Compound & Symmetry & Method & α$_V$/3 at room temperature (r2SCAN) [ppm/°C] \\
\hline
hexagonal SrZnSi & P6$_3$/mmc, #194 & ML-r²SCAN, quasi-harmonic to first order & 13.5 \\
rhombohedral Fe$_3$Pt$_2$ & R$\bar{3}$m, #166 & ML-r²SCAN, quasi-harmonic to first order & 11.3 \\